Values estimated by a neural network (not simulated directly).

Calculations on the (11-1) surface of PtGa3 (Cm) with ML-r2SCAN yield a surface energy γ of 0.8 J/m^2.

With ML-r2SCAN, we obtain for the (001) surface of GaHf6O3 (I4mm) a surface energy γ of 1.4 J/m^2.

Calculations on the CdAlAsSe (112) surface (Pmm2) with ML-r²SCAN+rVV10 yield a surface energy γ of 0.7 J/m^2.

Calculations on the Os2AsO6 (11-1) surface (C2/m) with ML-r²SCAN+rVV10 yield a surface energy γ of 0.9 J/m^2.

Calculations on the Zr2Ge3Ru3W (013) surface (Amm2) with ML-r2SCAN yield a surface energy γ of 1.9 J/m^2.

Calculations on the La3PdNi3 (010) surface (Cmcm) with ML-r2SCAN yield a surface energy γ of 0.8 J/m^2.

Calculations on the Hf2Nb3Co3 (0001) surface (P-3m1) with ML-r2SCAN yield a surface energy γ of 2.3 J/m^2.

With ML-r2SCAN, we obtain for the (20-21) surface of La4Al3GaAg2 (P-6) a surface energy γ of 1.0 J/m^2.